# Surrogate-model predictions for possibly hypothetical materials (not simulated directly)

With ML-hybrid DFT (HSE06), we obtain for scandium on the tin site (Sc$_{Sn}$) in tin disulfide (SnS$_2$) (space group R-3m) (remark: further charges may be stable) a (0/-) level relative to the valence band maximum of 0.51 eV.
Calculations on P vacancy in Cd2SnZrP4 (space group I-4) with ML-r2SCAN with HSE06 band edges (remark: further charges may be stable) yield a (0/-) level relative to the valence band maximum of 1.14 eV.